A fitted model's guesses

At the ML-r²SCAN level, Mn2Zn4CrNi16Sn (space group P21/m, #11) shows a reflectance (450 nm) of 57 %. According to ML-r²SCAN, Hf6Cu7Zn16 (space group Fm-3m, #225) has a reflectance (450 nm) of 52 %. According to ML-r2SCAN+rVV10, PdVS5 (space group Cmcm, #63) has a reflectance (450 nm) of 42 %. According to ML-r²SCAN, Ta2BRh9 (space group P4/mmm, #123) has a reflectance (450 nm) of 64 %. According to ML-r²SCAN, EuPd4B (space group P6/mmm, #191) has a reflectance (450 nm) of 53 %. At the ML-r²SCAN level, Mo4Zn5Ga5 (space group Cmmm, #65) shows a reflectance (450 nm) of 46 %. At the ML-r²SCAN level, Sc6InSn (space group P4/mmm, #123) shows a reflectance (450 nm) of 40 %. At the ML-r²SCAN level, CuCa3Ni (space group P21/m) shows a reflectance (450 nm) of 54 %. According to ML-r²SCAN, BaAg2Ga5 (space group Immm, #71) has a reflectance (450 nm) of 67 %. According to ML-r²SCAN, La2Y14PaNb7Si16 (space group I-4m2, #119) has a reflectance (450 nm) of 46 %. At the ML-r²SCAN level, Zr2AlGe4Mo (space group Cmcm, #63) shows a reflectance (450 nm) of 52 %. At the ML-r²SCAN level, Hf5Cu4Al (space group R-3m, #166) shows a reflectance (450 nm) of 48 %.